Surrogate-model predictions

Crystal	Space group	System	Functional	Result
2H-MoS2	P63/mmc	Ga on Mo's site next to P on S's site	estimated HSE06	Eb (neutral pair from neutral constituents, positive = bound) 0.87 eV
AlN	-	As_N-Crᵢ associate	estimated HSE06	Eb ((As_N-Crᵢ)³⁺ from As_N⁺ + Crᵢ²⁺, positive = bound) 0.14 eV
CaF₂	Fm3̄m	As_F-Ga_Ca associate	ML-estimated HSE06	Eb (Fermi level at the conduction band minimum, positive = bound) 0.5 eV
zinc-blende AlAs	F-43m	Na on Al's site next to Zn on Al's site	ML-estimated HSE06	Eb (Fermi level at the valence band maximum, positive = bound) 0.27 eV
β-Si₃N₄	-	Fe_Si-K_Si associate	ML-HSE06	Eb ((Fe_Si-K_Si)⁻ from Fe_Si⁻ + K_Si⁰, positive = bound) 1.11 eV
HfO₂	Pca2₁	N_O-Sc_Hf associate	ML-HSE06	Eb (Fermi level in the middle of the gap, positive = bound) -0.37 eV
beta-Ga2O3	C2/m	Al on Ga's site next to Ta on Ga's site	estimated HSE06	Eb (Fermi level in the middle of the gap, positive = bound) 0.03 eV
Si	-	substitutional gallium dopant neighboring a vanadium interstitial	ML-estimated HSE06	Eb ((Ga_Si-vanadiumᵢ)⁺ from Ga_Si⁻ + vanadiumᵢ²⁺, positive = bound) 1.1 eV
C	Fd3̄m	Cᵢ-Naᵢ associate	ML-predicted HSE06	Eb ((Cᵢ-Naᵢ)⁻ from Cᵢ²⁻ + Naᵢ⁺, positive = bound) 4.98 eV
ZrHfO₄	Pc	Si_Hf-Oᵢ associate, chemically ordered alloy	estimated HSE06	Eb ((Si_Hf-Oᵢ)³⁻ from Si_Hf⁻ + Oᵢ²⁻, positive = bound) 0.31 eV
4H-SiC	P6₃mc	Au_C-O_C associate	estimated HSE06	Eb (Fermi level at the conduction band minimum, positive = bound) 1.63 eV
BN	F-43m	Si on B's site next to interstitial Co	ML-HSE06	Eb (Fermi level at the conduction band minimum, positive = bound) 1.83 eV